Estimates, from a fitted model

For each compound: ML-estimated band gap [electron-volts]; ML-estimated highest optical phonon frequency [cm⁻¹]; ML-estimated coefficient of linear thermal expansion [10⁻⁶ K⁻¹]
HgAgSeI: 2.01, 220, 21.8
Ta2SrNa2O7: 3.85, 850, 11.7
Cu2.4Ni0.6CoIrO6: 0.84, 680, 8.3
Na3PO3: 6.16, 890, 26.9
V0.58Ti0.42O2 [P2_1/c, no. 14]: 0.91, 830, 9.7
Cd0.5Ni0.5O [Fm-3m, no. 225]: 2.28, 420, 12.3
SnMgLi2S4: 3.22, 410, 9.6
Re2Tl2O7: 3.04, 930, 27.3
Zn2GeAs2O6: 3.97, 850, 10.4
Pd0.99Pt0.01SnSe4 [C2/m, no. 12]: 0.79, 250, 11.2
Ba2As1.2Sb0.8S5: 1.92, 410, 16.6
CeNaAs2H2NO7: 3.30, 1800, 15.7
GeS0.9Te0.1: 1.34, 310, 13.3
BaSn0.99V0.01O3: 3.13, 650, 9.2
CsYTe2: 2.46, 160, 18.0
Zn3P2Se8: 2.23, 460, 12.5
CdSiAg2Se2S2: 2.28, 500, 6.9
Lu0.99Ce0.01PO4: 8.74, 1100, 6.1
ScBi2H6C3O12: 3.75, 2700, 18.5
ZrH0.2Br3.8: 3.37, 570, 29.3
Al0.39In0.61As: 1.29, 360, 5.3
Rb2V0.8Nb0.2CuS4: 1.88, 500, 24.4
Na2SiAs2Se6: 1.93, 430, 24.4
Mo12VRb3O40: 2.04, 1100, 15.6